hexagonal Hf5Zr3N(10-10) surface (space group P63/mcm, hexagonal); ML-r²SCAN; work function 3.70 eV
cubic KCr4N7(100) surface (space group F-43m, cubic); an ML model of the study of adsorption in HSE06+D4 (starting from r²SCAN's structures); adsorption energy of H by HSE06+D4 -1.14 eV
TaPt2/Si (110) Schottky contact, with Li segregated at the interface; ML-r²SCAN with HSE06 band edges (remark: this method failed a lab check); electron barrier 0.60 eV
NbV3ZnO10 (space group C2/m); ML-r²SCAN+U; mean electron mass 4.4 m_e